GeSbPSe (R3m) was studied in ML-r²SCAN+rVV10, where its predicted E$_{gap}$ equals 0.00 eV.
amorphous Ge$_{0.27}$Sb$_{0.33}$S$_{0.4}$ was studied in ML-r²SCAN with HSE06's shift (remark: a learned potential made the glass; this method failed a lab check), where its predicted optical gap E$_{opt}$ from Tauc extrapolation equals 0.62 eV.